Surrogate-model predictions

ML-r2SCAN+rVV10 run on YSi(111) (Cmcm)/Hf(10-10) (P63/mmc) interface finished: work of separation per unit area = 2.81 J/m^2
ML-r2SCAN+rVV10 run on I4/mmm HfH2(112) on Pm-3m ZrRh3(100) finished: work of separation per unit area = 3.91 J/m^2